Values estimated by a neural network for possibly hypothetical materials

CaLaNi$_2$Al$_4$ in Amm2, no. 38
functional: ML-r²SCAN
ε$_2$^inter(1.25 eV): 21.4

Co$_6$Te$_{11}$As$_2$Se$_9$ in I4/m, no. 87
functional: ML-r²SCAN+rVV10
ε$_2$^inter(1.25 eV): 18.3

YRh$_7$ in Fm$\bar{3}$m, no. 225
functional: ML-r²SCAN
ε$_2$^inter(1.25 eV): 50.2

LuAuSn in Pnma, no. 62
functional: ML-r²SCAN
ε$_2$^inter(1.25 eV): 25.5

LaRu$_2$In$_{10}$ in Cmcm, no. 63
functional: ML-r²SCAN
ε$_2$^inter(1.25 eV): 34.6

LaScAs$_2$ in R$\bar{3}$m, no. 166
functional: ML-r²SCAN
ε$_2$^inter(1.25 eV): 13.6

TcV$_2$Ga$_3$ in P4/mmm, no. 123
functional: ML-r²SCAN
ε$_2$^inter(1.25 eV): 32.6

Ti$_{27}$Mn$_9$Al$_6$Rh$_{14}$ in Cmmm, no. 65
functional: ML-r²SCAN
ε$_2$^inter(1.25 eV): 33.3

Zn2Pt6As in C2/m
functional: ML-r²SCAN
ε$_2$^inter(1.25 eV): 40.1

Ti$_2$NiInAu$_2$Al$_2$ in P$\bar{4}$m2, no. 115
functional: ML-r²SCAN
ε$_2$^inter(1.25 eV): 23.4

Al$_2$NiGa in P4/mmm, no. 123
functional: ML-r²SCAN
ε$_2$^inter(1.25 eV): 40.7

Sn4Eu(BO3)2 in Pnnm
functional: ML-r²SCAN
ε$_2$^inter(1.25 eV): 3.97

Ga$_2$HfAl in P4/mmm, no. 123
functional: ML-r²SCAN
ε$_2$^inter(1.25 eV): 21.3

Ca2TiSn2 in C2/m
functional: ML-r²SCAN
ε$_2$^inter(1.25 eV): 17.6

MgPd$_2$In$_3$ in Cmcm, no. 63
functional: ML-r²SCAN
ε$_2$^inter(1.25 eV): 32.6

Ca4Mg6ZrZn7Ga2 in F-43m
functional: ML-r²SCAN
ε$_2$^inter(1.25 eV): 39.7

Cs4Ba6LaPd17Pt2 in R-3m
functional: ML-r²SCAN
ε$_2$^inter(1.25 eV): 16.8

LaSr$_2$CaNi in P4/mmm, no. 123
functional: ML-r²SCAN
ε$_2$^inter(1.25 eV): 20.6

InNb$_2$O$_4$F$_2$ in I4$_1$/amd, no. 141
functional: ML-r²SCAN
ε$_2$^inter(1.25 eV): 0.66

LaTi$_2$Nb$_9$Ge$_6$C$_6$ in P3m1, no. 156
functional: ML-r²SCAN
ε$_2$^inter(1.25 eV): 28.3

TaPtGe in Pnma, no. 62
functional: ML-r²SCAN
ε$_2$^inter(1.25 eV): 23.6

Mg$_8$W$_2$In$_3$ in Cmmm, no. 65
functional: ML-r²SCAN
ε$_2$^inter(1.25 eV): 28.5

Ta6Mo5Ni in Immm
functional: ML-r²SCAN
ε$_2$^inter(1.25 eV): 45.6

ScCo$_2$Ge$_2$ in I4/mmm, no. 139
functional: ML-r²SCAN
ε$_2$^inter(1.25 eV): 22.8

Zr$_4$Co$_3$Ni in Pmm2, no. 25
functional: ML-r²SCAN
ε$_2$^inter(1.25 eV): 36.1

Hf$_6$AuBi$_2$ in P$\bar{6}$2m, no. 189
functional: ML-r²SCAN
ε$_2$^inter(1.25 eV): 26.0

Ba3Ta2O7 in I4/mmm
functional: ML-r²SCAN
ε$_2$^inter(1.25 eV): 2.38

Ca$_3$Sr$_2$Ru$_2$ in C2/m, no. 12
functional: ML-r²SCAN
ε$_2$^inter(1.25 eV): 19.8

Y$_4$RhPd$_{15}$ in P4/mmm, no. 123
functional: ML-r²SCAN
ε$_2$^inter(1.25 eV): 21.7

Ba$_4$Rh$_{12}$Ga in Im$\bar{3}$m, no. 229
functional: ML-r²SCAN
ε$_2$^inter(1.25 eV): 33.1

MgHf$_4$InP$_2$ in P$\bar{6}$m2, no. 187
functional: ML-r²SCAN
ε$_2$^inter(1.25 eV): 26.0

Zr8GaAgRh2 in P-3m1
functional: ML-r²SCAN
ε$_2$^inter(1.25 eV): 38.3